{"compound": "Si0.49Ti0.46P0.05O2.025 glass", "method": "ML-r2SCAN+rVV10", "remark": "a learned potential made the glass", "Young's modulus of elasticity [GPa]": 70}
{"compound": "Bi4As4O11S", "space_group": "P-1", "system": "Bi migration by the interstitial mechanism, charge: 2, path: the easiest", "method": "ML-r2SCAN on a learned potential's paths", "migration energy barrier [eV]": 0.7}
{"compound": "cubic Sn", "space_group": "#229", "system": "S as a dilute alloying solute", "method": "ML-DFT (r2SCAN)", "enthalpy of solution from the pure element [eV]": 0.1}
{"compound": "trigonal magnesium chloride (0001) grown on cubic barium selenide (100)", "method": "ML-r2SCAN+rVV10 with HSE06 band edges", "VBO (MgCl2 − BaSe) [eV]": -4.4}
{"compound": "BaTiF6", "space_group": "Cmme", "system": "interstitial Ba", "method": "ML-r2SCAN with HSE06 band edges", "remark": "further charges may be stable", "ε(+/0) − Ev [eV]": 6.2}
{"compound": "a-SiO2/a-HfO2 interface with Cs–Bi oxide interlayer (cation ratio 50:50)", "method": "ML-DFT (r2SCAN)", "remark": "a learned potential made the glass; this method failed a lab check; the HfO2 is largely crystalline", "ΔVT [V]": -1.59}
{"compound": "rhombohedral Sr8Ge3Sb2P", "space_group": "#146", "method": "ML-r2SCAN+rVV10", "plasma frequency [eV]": 1.1}
{"compound": "cubic Cu7Ge", "space_group": "#225", "method": "ML-DFT-PBEsol", "B0 [GPa]": 162}
{"compound": "Ge9In58S33 glass", "method": "ML-r2SCAN with HSE06's shift", "remark": "a learned potential made the glass; this method failed a lab check", "predicted Tauc gap [eV]": 0.4}
{"compound": "rhombohedral Bi2Te2Se(0001) grown on orthorhombic yttrium orthoaluminate (001)", "method": "ML-r2SCAN+rVV10 with HSE06 band edges", "VBO (Bi2Te2Se − YAlO3) [eV]": 2.0}
{"compound": "orthorhombic Ho4GaSi3", "space_group": "#25", "method": "ML-DFT (r2SCAN)", "intrinsic resistivity at 300 K [μΩ·cm]": 31}
{"compound": "monoclinic Cs2TeSeO6F2", "space_group": "#14", "method": "ML-hybrid DFT (HSE06)", "ε∞": 2.4}
{"compound": "monoclinic Sr2BNbO6", "space_group": "#14", "method": "ML-DFT (r2SCAN)", "static dielectric constant κ": 27}
{"compound": "H13Mo24N17Si46 glass (mass density 2.229 g cm⁻³)", "method": "ML-r2SCAN+rVV10", "remark": "a learned potential made the glass", "Young's modulus of elasticity [GPa]": 135}
{"compound": "orthorhombic Rb3Tl3Fe2Cl11", "space_group": "#36", "method": "ML-r2SCAN+U+rVV10", "hole mass [mₑ]": 5}
{"compound": "monoclinic Dy12Bi3PS8", "space_group": "#5", "method": "ML-DFT (r2SCAN)", "B0 [GPa]": 81}
{"compound": "rhombohedral RbNdTe2", "space_group": "#166", "system": "tellurium-site vacancy (VTe)", "method": "ML-r2SCAN with HSE06 band edges", "remark": "further charges may be stable; 4f levels left out", "ε(+/0) − Ev [eV]": 1.9}
{"compound": "orthorhombic KCu2NbSe4", "space_group": "#40", "system": "tungsten-for-niobium substitution (WNb), optimal growth conditions for forming the defect", "method": "ML-r2SCAN+rVV10 with HSE06 band edges", "remark": "further charges may be stable", "defect formation energy at mid-gap [eV]": 0.6}
{"compound": "BaxSr1−xZrO3 (x = 0.5)–potassium niobate heterointerface, strained to Sr0.5Pb0.5Hf0.5Ti0.5O3 (001)", "method": "an ML model of a dielectric-dependent hybrid+SOC", "remark": "this method failed a lab check", "CBO (KNbO3 − Ba0.5Sr0.5ZrO3) [eV]": -2.2}
{"compound": "monoclinic La(SeO3)F", "space_group": "#11", "method": "ML-r2SCAN+rVV10", "B0 [GPa]": 52}
{"compound": "cubic TmY3Se3S3", "space_group": "#199", "system": "(100) facet, from the bulk band edges", "method": "ML-hybrid DFT (HSE06)", "remark": "4f levels left out", "E_vac − E_VBM [eV]": 6.0}
{"compound": "LaxBi1−xScO3 (x = 0.5)–BaTixGe1−xO3 (x = 0.25) heterointerface, strained to SrZr0.75Sn0.25O3 (001)", "method": "an ML model of a dielectric-dependent hybrid+SOC", "remark": "this method failed a lab check", "VBO (La0.5Bi0.5ScO3 − BaTi0.25Ge0.75O3) [eV]": 0.6}
{"compound": "AgZr7O16", "space_group": "P1", "method": "ML-DFT (r2SCAN)", "shear modulus [GPa]": 85}
{"compound": "tetragonal Ca2MgSi2O7", "space_group": "#113", "system": "oxygen-site vacancy (VO)", "method": "ML-r2SCAN with HSE06 band edges", "remark": "further charges may be stable", "ε(+/0) − Ev [eV]": 3.1}
{"compound": "SrLu2O4", "space_group": "Pnma", "system": "(201) surface, from the bulk band edges", "method": "ML-hybrid DFT (HSE06)", "E_vac − E_VBM [eV]": 6.1}
{"compound": "hexagonal La3TeGaS7", "space_group": "#173", "method": "ML-hybrid DFT (HSE06)", "predicted band gap Eg [eV]": 2.0}
{"compound": "amorphous H49N23Zn14Zr14 at 1.943 g/cm³", "method": "ML-r2SCAN+rVV10", "remark": "a learned potential made the glass", "Young's modulus of elasticity [GPa]": 84}
{"compound": "Rh5Ge3", "space_group": "Pbam", "method": "ML-DFT (r2SCAN)", "B0 [GPa]": 206}
{"compound": "amorphous Fe41Hf30Si29 oxide", "method": "ML-r2SCAN+rVV10", "remark": "a learned potential made the glass", "energy of formation [eV atom⁻¹]": -2.9}
{"compound": "hafnium oxide (001) (Pbca) grown on tetragonal tungsten trioxide (001)", "method": "ML-r2SCAN+rVV10 with HSE06 band edges", "VBO (HfO2 − WO3) [eV]": 0.2}
{"compound": "tetragonal Al3FeCu2Se6O2", "space_group": "#121", "method": "ML-r2SCAN+rVV10", "B0 [GPa]": 63}
{"compound": "monoclinic Cs2Ba4CuAuCl12", "space_group": "#6", "system": "(010) facet", "method": "ML-DFT (r2SCAN)", "E_vac − E_VBM [eV]": 5.0}